These calculated values have been blurred a little, so none is exact

- monoclinic ZrO2, Cl_O-V_Zr complex: approximate HSE06 (remark: Cl_O–v_Zr can rearrange into a lower defect; v_Zr can rearrange into a lower defect) energy gain upon Cl_O(+1) + v_Zr(-4) → Cl_O–v_Zr(-3) 3.23 eV
- bulk 2H-WSe2, complex of substitutional Mo on the W site and a vacancy on the W sublattice at nearest-neighbour separation: approximate HSE06 E(-2/-3) − E_VBM 1.4 eV
- InGaZnO4 in P2/m, N on the O sublattice and an extra F atom between lattice sites on neighbouring sites, an ordered alloy: approximate HSE06 (remark: N_O–F_i(+1) can rearrange into a lower defect; the host may rearrange around N_O–F_i(+1); N_O–F_i can rearrange into a lower defect; the host may rearrange around N_O(+2); F_i can rearrange into a lower defect) fixed-charge binding energy for N_O(+2) + F_i(-1) → N_O–F_i(+1) 1.74 eV
- monoclinic HfO2, nearest-neighbor pair of N at an O site and Mg on the Hf site: approximate HSE06 binding energy (positive if they attract) (Mg_Hf(-2) + N_O(+2) → Mg_Hf–N_O(0)) 1.73 eV
- anatase TiO2, K in interstitial configuration, q = +1: approximate HSE06 migration energy (in all three dimensions) 0.94 eV
- ZB InP, nearest-neighbour pair of a single N atom replacing P and the Sn_In substitutional defect: approximate HSE06 thermodynamic +1/0 level above the valence band 1.69 eV
- diamond, Be_C-V_C pair: approximate HSE06 (remark: Be_C–v_C(-3) may not be converged) transition level above valence band (-2/-3) 5.19 eV
- A-La2O3, Hf at a site normally held by La as a nearest neighbour of one Zr atom in place of a host La atom: approximate HSE06 binding energy of the pair in charge state +2 0.23 eV
- alpha-Al2O3 in R-3c, Si_Al substitution beside substitutional N on the O sublattice: approximate HSE06 binding energy in the neutral charge state 5.76 eV
- β-Ga2O3, +3 state of Cr(i), unpaired electrons: 3: approximate HSE06 (remark: In r2SCAN a form with the displaced host atom further from the guest, or the host further rearranged, lies up to 0.3 eV below the lowest compact form; By the program's test, r2SCAN's top is a crossing of two electronic states, and not a smooth saddle) migration barrier (along [0 0 1]) 1.39 eV
- wurtzite AlN, vacancy of N next to interstitial H: approximate HSE06 (remark: the atom fills the vacancy) binding energy of the +2 complex 1.26 eV
- β-Si3N4, P substituting for Si directly beside O at an interstitial site: approximate HSE06 (remark: the host may rearrange around P_Si–O_i(-3); the host may rearrange around O_i(-2)) binding energy associated with P_Si(-1) + O_i(-2) → P_Si–O_i(-3) 0.04 eV
- Si-I, complex of a single O interstitial and the Bi-on-Si substitution at nearest-neighbour separation: approximate HSE06 binding energy in the neutral charge state 0.22 eV
- 2H-MoS2 in P63/mmc, P in place of one S atom beside Cl on the S site: approximate HSE06 binding energy, neutral complex from neutral partners 1.45 eV
- wurtzite ZnO, single Ag atom replacing Zn directly beside N occupying one O site: approximate HSE06 binding energy (positive if they attract) (Fermi level at mid-gap) 0.63 eV
- HfZrO4 in Pc, complex of a Mg atom occupying a Hf site and a Ta_Hf substitution, an ordered alloy: approximate HSE06 fixed-charge binding energy for Mg_Hf(-2) + Ta_Hf(0) → Mg_Hf–Ta_Hf(-2) 0.3 eV